Output of a DFT surrogate for possibly hypothetical materials (not calculations)

We ran ML-r2SCAN+rVV10 on the Al(111)–1L TiS3 interface and found that its unrelaxed work of separation is 1.41 J/m².

When the Ga(010)–1L α-In2Se3 (tetrahedral In down) interface is calculated with ML-r2SCAN+rVV10, the unrelaxed work of separation is 0.47 J/m².

When the IrTe2–1L α-In2Se3 (tetrahedral In down) interface is calculated with ML-r2SCAN+rVV10, the unrelaxed work of separation is 0.28 J/m².

When the NiAl(110)–1L SnO interface is calculated with ML-r2SCAN+rVV10, the unrelaxed work of separation is 1.15 J/m².

When monolayer PtTe2 on AuAl2(111) is calculated with ML-r2SCAN+rVV10, the unrelaxed work of separation is 0.92 J/m².

We ran ML-r2SCAN+rVV10 on the Re(10-10)–1L antimonene interface and found that its unrelaxed work of separation is 3.23 J/m².

When the Co(10-10)–1L SnO interface is calculated with ML-r2SCAN+rVV10, the unrelaxed work of separation is 1.62 J/m².

When the Ti(10-10)–1L h-BN interface is calculated with ML-r2SCAN+rVV10, the unrelaxed work of separation is 1.61 J/m².

We ran ML-r2SCAN+rVV10 on the NbC(100)–1L ZrS2 interface and found that its unrelaxed work of separation is 1.06 J/m².

When the NbS2–1L PdSe2 interface is calculated with ML-r2SCAN+rVV10, the unrelaxed work of separation is 0.33 J/m².

We ran ML-r2SCAN+rVV10 on the Ag(111)–1L ZrNCl interface and found that its unrelaxed work of separation is 0.42 J/m².

We ran ML-r2SCAN+rVV10 on monolayer arsenene on Tl(10-10) and found that its unrelaxed work of separation is 0.42 J/m².

We ran ML-r2SCAN+rVV10 on the Ni(110)–1L MoSi2N4 interface and found that its unrelaxed work of separation is 0.78 J/m².

We ran ML-r2SCAN+rVV10 on the Mo(110)–1L WSSe (S side down) interface and found that its unrelaxed work of separation is 1.61 J/m².

We ran ML-r2SCAN+rVV10 on the Ni(111)–1L arsenene interface and found that its unrelaxed work of separation is 1.70 J/m².

When the VSe2–1L PtSe2 interface is calculated with ML-r2SCAN+rVV10, the unrelaxed work of separation is 0.30 J/m².

We ran ML-r2SCAN+rVV10 on the Td-MoTe2–1L WSi2N4 interface and found that its unrelaxed work of separation is 0.27 J/m².

When the Al(111)–1L PtSe2 interface is calculated with ML-r2SCAN+rVV10, the unrelaxed work of separation is 0.68 J/m².

When the ZrSiS–1L SnS interface is calculated with ML-r2SCAN+rVV10, the unrelaxed work of separation is 0.35 J/m².

When monolayer MoSSe (S side down) on Sb(01-12) is calculated with ML-r2SCAN+rVV10, the unrelaxed work of separation is 0.37 J/m².

When the ZrSiSe–1L MoTe2 interface is calculated with ML-r2SCAN+rVV10, the unrelaxed work of separation is 0.31 J/m².

We ran ML-r2SCAN+rVV10 on monolayer WSi2N4 on TaC(100) and found that its unrelaxed work of separation is 0.44 J/m².

We ran ML-r2SCAN+rVV10 on the VTe2–1L WSSe (S side down) interface and found that its unrelaxed work of separation is 0.29 J/m².

When the Cr(100)–1L phosphorene interface is calculated with ML-r2SCAN+rVV10, the unrelaxed work of separation is 6.57 J/m².